Surrogate-model predictions

Calculations on Sn(100)/NbSi$_{2}$(11$\bar{2}$1) with ML-estimated r2SCAN+rVV10 (remark: this method has passed no lab check, and failed one on pairs that react) yield a work of separation (WoS) of 1.76 J m-2.

Calculations on the cubic LaRu$_{2}$(110)/CdSb-type ZnAs(010) interface with ML-estimated r2SCAN+rVV10 (remark: this method failed a lab check: work of separation) yield a work of interfacial separation of 2.71 J m-2.

With ML-estimated r2SCAN+rVV10, we obtain for P4/mmm CuAu(110) on Pnma Pt2Ge3(201) a work of interfacial separation of 2.37 J m-2.

Calculations on the bcc Cs(100)/cubic SnTe(100) interface with ML-estimated r2SCAN+rVV10 (remark: this method failed a lab check: work of separation) yield a work of interfacial separation of 0.64 J m-2.

With ML-estimated r2SCAN+rVV10, we obtain for Pm-3m NdCd(100) on P-4m2 Ga2AsP(001) [zincblende (100)] (remark: this method failed a lab check: work of separation) a work of interfacial separation of 2.87 J m-2.

Calculations on the C15 NdMg$_{2}$(111)/hexagonal FeSn(0001) interface with ML-estimated r2SCAN+rVV10 yield a work of interfacial separation of 2.65 J m-2.

With ML-estimated r2SCAN+rVV10, we obtain for P6/mmm TiB2(10-12) on Ima2 Ba2In2O5(100) (remark: this method failed a lab check: work of separation) a work of interfacial separation of 4.99 J m-2.

With ML-estimated r2SCAN+rVV10, we obtain for R-3m Y2C(0001) on P4/mmm FePt(101) a work of interfacial separation of 3.48 J m-2.

With ML-estimated r2SCAN+rVV10, we obtain for the CsCl-type HoHg(100)/tetragonal Ta$_{2}$B(001) interface a work of interfacial separation of 3.5 J m-2.

Calculations on the orthorhombic SrCaSi(001)/trigonal BaMg$_{2}$Bi$_{2}$(0001) interface with ML-estimated r2SCAN+rVV10 yield a work of interfacial separation of 1.29 J m-2.

Calculations on the cubic CsPbCl$_{3}$(100)/rhombohedral MoS$_{2}$(0001) interface with ML-estimated r2SCAN+rVV10 yield a work of interfacial separation of 0.29 J m-2.

With ML-estimated r2SCAN+rVV10, we obtain for Pbam Ru5Si3(100) on Cmc21 MoP2(010) a work of interfacial separation of 3.39 J m-2.